Estimates, from a fitted model

# ML-estimated band gap [eV]; ML-estimated volume per atom [Å³]; ML-estimated coefficient of linear thermal expansion [ppm/°C]
BrOY 5.78 20 17.5
Nd1.2Sm0.8SO2 (space group P-3m1) 4.15 18.1 9.5
BaMo5O34Y12 (space group P2/c) 3.05 13.1 8.7
Rb0.05Cs3.95PdSb2Cl12 (space group C2/m) 1.79 32 34.0
Nb3O8 3.28 14.0 4.3
Ho3S6Tb 2.22 22 11.3
CaNb3.5Ta0.5O11 3.66 12.8 5.6
Ga1.99Hf0.01O3 4.97 10.4 6.0
Ba3Ni6O14Pr3 1.56 13.2 13.8
K1.25In0.8Bi6.45Pb3.5Se15 0.58 29 17.7
OSSeV 0.96 18.5 14.7
In0.84Ga0.16N 1.21 14.7 4.5
CsS8Sc5 1.89 23 12.4
KMgPS4 3.61 25 22.1
Gd4GaSb0.75Bi0.25S9 2.19 22 12.0
Ga2SeTe3Zn 1.80 28 9.7